Surrogate-model predictions

When a Pd3P2S8 (0001) [P-3m1]/TbPO4 (100) [I4_1/amd] stack is calculated with surrogate r2SCAN+rVV10, the work of separation is 0.2 J/m².